Machine-learning estimates, not calculations

{"formula": "sphalerite ZnSe", "case": "La_{Zn}–C_{i} pair", "xc": "estimated DFT-HSE06", "pairing energy for La_{Zn}⁺ + C_{i}⁻ + e⁻ → (La_{Zn}–C_{i})⁻ (> 0 is attractive) [eV]": 0.82}
{"formula": "Si2N2O", "sg": "Cmc21", "case": "K_{i}–Si_{i} pair", "xc": "ML-estimated DFT-HSE06", "pairing energy for K_{i}⁺ + Si_{i}⁰ → (K_{i}–Si_{i})⁺ (> 0 is attractive) [eV]": 0.69}
{"formula": "alpha-SnO", "case": "Re substitutional on Sn adjacent to a Sn self-interstitial", "xc": "ML-predicted DFT-HSE06", "pairing energy for Re_{Sn}⁺ + Sn_{i}²⁺ → (Re_{Sn}–Sn_{i})³⁺ (> 0 is attractive) [eV]": 0.19}
{"formula": "monoclinic HfO2", "sg": "P21/c", "case": "Mn_{i}–N_{i} pair", "xc": "ML-estimated DFT-HSE06", "pairing energy for Mn_{i}²⁺ + N_{i}⁻ → (Mn_{i}–N_{i})⁺ (> 0 is attractive) [eV]": 1.55}
{"formula": "β-Si3N4", "case": "In_{Si}–Lu_{Si} pair", "xc": "estimated DFT-HSE06", "pairing energy for neutral defects (> 0 is attractive) [eV]": 0.42}
{"formula": "2H-AlN", "case": "Ba_{Al}–S_{N} pair", "xc": "estimated DFT-HSE06", "pairing energy for Ba_{Al}⁻ + S_{N}⁰ → (Ba_{Al}–S_{N})⁻ (> 0 is attractive) [eV]": 0.43}
{"formula": "4H-SiC", "sg": "P63mc", "case": "Cl on C's site next to I on C's site", "xc": "ML-estimated DFT-HSE06", "pairing energy for Cl_{C}⁻ + I_{C}⁻ → (Cl_{C}–I_{C})²⁻ (> 0 is attractive) [eV]": 0.5}
{"formula": "α-GaN", "case": "Ti_{Ga}–Co_{i} pair", "xc": "estimated DFT-HSE06", "pairing energy for neutral defects (> 0 is attractive) [eV]": 0.44}
{"formula": "HfSiO4", "sg": "I41/amd", "case": "P on Si's site next to Zr on Hf's site", "xc": "ML-DFT-HSE06", "pairing energy for P_{Si}⁻ + Zr_{Hf}⁰ → (P_{Si}–Zr_{Hf})⁻ (> 0 is attractive) [eV]": 0.45}
{"formula": "ZnTe", "sg": "F-43m", "case": "interstitial Cl next to interstitial H", "xc": "ML-DFT-HSE06", "pairing energy for Cl_{i}⁺ + H_{i}⁺ → (Cl_{i}–H_{i})²⁺ (> 0 is attractive) [eV]": 0.02}
{"formula": "ordered Hf0.5Zr0.5O2", "sg": "Pc", "case": "Cu_{Hf}–Se_{O} pair, an ordered alloy", "xc": "ML-predicted DFT-HSE06", "pairing energy for neutral defects (> 0 is attractive) [eV]": 3.47}
{"formula": "zinc-blende InP", "sg": "F-43m", "case": "Fe_{In}–V_{In} pair", "xc": "ML-estimated DFT-HSE06", "pairing energy for Fe_{In}⁰ + V_{In}⁰ + h⁺ → (Fe_{In}–V_{In})⁺ (> 0 is attractive) [eV]": 0.4}
{"formula": "zinc-blende Si0.5Ge0.5", "sg": "F-43m", "case": "C_{i}–Na_{i} pair, an ordered alloy", "xc": "ML-estimated DFT-HSE06", "pairing energy for C_{i}⁰ + Na_{i}⁺ → (C_{i}–Na_{i})⁺ (> 0 is attractive) [eV]": 0.56}
{"formula": "α-quartz SiO2", "sg": "P3221", "case": "Al_{Si}–N_{O} pair", "xc": "ML-estimated DFT-HSE06", "pairing energy for Fermi level at the valence band maximum (> 0 is attractive) [eV]": 3.19}
{"formula": "2H-WSe2", "sg": "P63/mmc", "case": "Cu_{W}–H_{i} pair", "xc": "ML-predicted DFT-HSE06", "pairing energy for Cu_{W}²⁻ + H_{i}⁰ → (Cu_{W}–H_{i})²⁻ (> 0 is attractive) [eV]": 1.39}
{"formula": "InGaZnO4", "sg": "P2/m", "case": "Hf_{Zn}–Sc_{Ga} pair, an ordered alloy", "xc": "ML-DFT-HSE06", "pairing energy for Fermi level at the valence band maximum (> 0 is attractive) [eV]": 0.14}
{"formula": "wurtzite ZnO", "case": "N_{O}–C_{i} pair", "xc": "ML-DFT-HSE06", "pairing energy for neutral defects (> 0 is attractive) [eV]": 1.92}
{"formula": "theta-Al2O3", "case": "Sc_{Al}–Ta_{Al} pair", "xc": "surrogate DFT-HSE06", "pairing energy for Fermi level at the valence band maximum (> 0 is attractive) [eV]": 0.05}
{"formula": "zinc-blende AlAs", "sg": "F-43m", "case": "Mg on Al's site next to Te on As's site", "xc": "ML-DFT-HSE06", "pairing energy for Fermi level at the conduction band minimum (> 0 is attractive) [eV]": 0.61}
{"formula": "zinc-blende GaAs", "sg": "F-43m", "case": "Cl_{As}–H_{i} pair", "xc": "estimated DFT-HSE06", "pairing energy for neutral defects (> 0 is attractive) [eV]": 1.79}
{"formula": "monoclinic ZrO2", "sg": "P21/c", "case": "S on O's site next to interstitial O", "xc": "ML-DFT-HSE06", "pairing energy for S_{O}⁴⁺ + O_{i}⁰ → (S_{O}–O_{i})⁴⁺ (> 0 is attractive) [eV]": 3.12}
{"formula": "c-In2O3", "case": "Fe_{In}–Si_{In} pair", "xc": "surrogate DFT-HSE06", "pairing energy for neutral defects (> 0 is attractive) [eV]": 0.64}
{"formula": "rock-salt MgO", "case": "Ca_{Mg}–Mn_{Mg} pair", "xc": "ML-predicted DFT-HSE06", "pairing energy for Ca_{Mg}⁰ + Mn_{Mg}²⁺ → (Ca_{Mg}–Mn_{Mg})²⁺ (> 0 is attractive) [eV]": 0.08}
{"formula": "zircon (ZrSiO4)", "case": "F_{O}–Ga_{Zr} pair", "xc": "ML-predicted DFT-HSE06", "pairing energy for F_{O}⁺ + Ga_{Zr}⁻ → (F_{O}–Ga_{Zr})⁰ (> 0 is attractive) [eV]": 0.84}